Learned estimates of DFT results for known or invented materials:

Formula	Method	Remark	Effective work function [eV]
film of Ni₃Ir on a-HfO₂, with 4.5 O/nm² at the interface	ML-DFT (r2SCAN)	a learned potential made the glass; this method failed a lab check	5.20
Cr3Sb on amorphous Al2O3	ML-DFT (r2SCAN)	a learned potential made the glass; this method failed a lab check	4.34
Cd3Mg on amorphous ZrO2	ML-DFT (r2SCAN)	a learned potential made the glass; this method failed a lab check	3.61
film of Zn₃Ir on a-Al₂O₃	ML-DFT (r2SCAN)	a learned potential made the glass; this method failed a lab check	3.79
film of crystalline Ni₃Ta on a-Al₂O₃	ML-DFT (r2SCAN)	a learned potential made the glass; this method failed a lab check	4.33
crystalline NbVN2 on amorphous ZrO2	ML-DFT (r2SCAN)	a learned potential made the glass; this method failed a lab check	3.70
film of crystalline Nb₃WC₄ on a-Al₂O₃, with 2 O/nm² at the interface	ML-DFT (r2SCAN)	a learned potential made the glass; this method failed a lab check	5.12
film of Ni₃Pt on a-HfO₂, with 7 O/nm² at the interface	ML-DFT (r2SCAN)	a learned potential made the glass; this method failed a lab check	5.75
crystalline Mo3ZrN4 on amorphous Al2O3	ML-DFT (r2SCAN)	a learned potential made the glass; this method failed a lab check	3.43
crystalline Nb3HfN4 on amorphous HfO2	ML-DFT (r2SCAN)	a learned potential made the glass; this method failed a lab check	3.73
film of crystalline HfW on a-Al₂O₃	ML-DFT (r2SCAN)	a learned potential made the glass; this method failed a lab check	3.83
film of Ta₃Be on a-Al₂O₃	ML-DFT (r2SCAN)	a learned potential made the glass; this method failed a lab check	3.89
film of Ti₃Cu on a-HfO₂, with 7 O/nm² at the interface	ML-DFT (r2SCAN)	a learned potential made the glass; this method failed a lab check	3.66
film of Ni₃Sb on a-ZrO₂	ML-DFT (r2SCAN)	a learned potential made the glass; this method failed a lab check	4.35
film of Ru₃Rh on a-HfO₂	ML-DFT (r2SCAN)	a learned potential made the glass; this method failed a lab check	4.45
film of Pt₃Zn on a-HfO₂	ML-DFT (r2SCAN)	a learned potential made the glass; this method failed a lab check	4.79